Estimated by a model fitted to DFT

monoclinic HfO2, Cu on Hf's site next to interstitial N by estimated HSE06 -> complex binding energy for total charge +3 2.04 eV